ML estimates for known or invented materials:

ML-r2SCAN+rVV10 run on F-43m CdTe(110) on Fm-3m Li2S(110) (remark: this method failed a lab check) finished: work of separation (WoS) = 0.32 J m-2
ML-r2SCAN+U+rVV10 run on PbBi2O4(211) (I41/a, no. 88) finished: ionisation energy = 4.76 eV
ML-r2SCAN with hybrid band edges run on amorphous Ge0.8La0.2O1.38N0.35 on 4H-SiC (remark: a learned potential made the glass; this method failed a lab check) finished: electron tunneling barrier = 0.04 eV
ML-PBEsol run on Hf2ReAu(211) (Fm-3m, no. 225) finished: work function = 3.92 eV
ML-r²SCAN run on Cu2Au4Ge(021) (Cmmm, no. 65) finished: surface energy per unit area = 0.82 J m-2
ML-r²SCAN run on amorphous SiO2/HfO2 with a mixed-oxide dipole layer (75% Dy, 25% B) (remark: a learned potential made the glass; this method failed a lab check; the HfO2 is largely crystalline) finished: threshold-voltage change (ΔVTH) = -0.310 V
ML-r2SCAN+rVV10 with HSE06 band edges run on Bi(01-12)/SrO(100) Schottky contact (remark: this method failed a lab check) finished: electron injection barrier = 2.82 eV
ML-r2SCAN+rVV10 run on amorphous Nb36Pb35Hf29 oxide (remark: a learned potential made the glass) finished: ΔEf = -2.77 eV atom⁻¹
ML-PBEsol run on MnFeCoNi(100) (F-43m, no. 216) finished: work function = 4.34 eV
ML-HSE06 run on Sc2Zr3N4 (R3m) finished: predicted bandgap = 0.00 eV
ML-r2SCAN+rVV10 run on Si(SO4)2 (C2/m) finished: shear modulus G = 14.9 GPa
ML-r²SCAN run on NdGa6(100) (P4/nbm, no. 125) finished: work function = 4.05 eV
ML-r2SCAN+rVV10 run on Bi (C2/m), dilute In solute finished: enthalpy of solution from the pure element = 0.19 eV
ML-HSE06 + spin-orbit coupling run on Hg0.5Mg0.5S0.5625Se0.4375/AlSb heterostructure grown on AlAs0.25Sb0.75(001) (remark: this method failed a lab check) finished: valence band offset Ev(Hg0.5Mg0.5S0.5625Se0.4375) − Ev(AlSb) = -1.35 eV
ML-r²SCAN run on Ca2PdAlO6 (P21/c, no. 14) finished: predicted bandgap = 0.00 eV
ML-r2SCAN+rVV10 run on Ni3Te5 (C2/m, no. 12) (remark: without LO-TO splitting) finished: ω_max(Γ) = 215 1/cm
ML-r²SCAN run on SrKTeF (P4/nmm), (101) surface, from the bulk band edges finished: ionisation energy = 3.98 eV
ML-r²SCAN run on melt-quenched amorphous La2O3-Sc2O3-HfO2 (33.3 mol% HfO2 and 29.2 mol% Sc2O3, balance La2O3) (remark: a learned potential made the glass) finished: DC dielectric constant = 23.0
ML-r²SCAN run on CaLaNi2As2 (P-3m1, no. 164), interchange of one As atom and one Ni atom, charge: 0 finished: total energy change on exchanging the positions of two nearby atoms = 2.26 eV
ML-r2SCAN+rVV10 run on NbPtSe4 (Cm), (10-2) surface finished: surface energy per unit area = 0.34 J m-2
ML-r²SCAN run on Sr2Cu3InGa4 (P-4m2, no. 115) finished: shear modulus G = 34.2 GPa
ML-r²SCAN run on ScTa3O9 (Cc, no. 9) (remark: without LO-TO splitting) finished: ω_max(Γ) = 946 1/cm
ML-r2SCAN+U run on Cu2KHfTl6 (R3, no. 146) finished: ΔEf = 0.01 eV atom⁻¹
ML-r2SCAN+U and HSE06 run on Sr3La2Ti3CuO13 (Amm2, no. 38) finished: ion-clamped dielectric constant = 4.67
ML-r²SCAN run on melt-quenched amorphous La0.49Si0.31Y0.2OxNy (N/(N+O) = 0.21) (remark: a learned potential made the glass) finished: formation energy E_f = -3.04 eV atom⁻¹
ML-r²SCAN run on Sr2Pd7ZnSn3 (I-4m2, no. 119) finished: free-carrier plasma frequency = 3.87 eV
ML-r2SCAN+rVV10 run on Na3Pr3CdSe7 (R-3m, no. 166), at 300 K finished: lattice contribution to thermal conductivity in the isotopically pure limit = 1.38 W/m-K
ML-HSE06 run on RbErHgSe3 (P1, no. 1) (remark: 4f levels left out) finished: predicted bandgap = 2.27 eV
ML-r2SCAN with HSE06 band edges run on ZrNi2Si2/ZnO(0001) Schottky junction (remark: this method failed a lab check) finished: electron injection barrier = -0.96 eV
ML-r²SCAN run on Zn4SiMo3O12 (Cm, no. 8) finished: electronic dielectric permittivity εel (r2SCAN meta-GGA) = 5.33
ML-r²SCAN run on Rh4SnIn3 (Pm) finished: ΔEf = -0.47 eV atom⁻¹
ML-r²SCAN run on BaCuCrS3 (Cmcm, no. 63) finished: predicted bandgap = 0.39 eV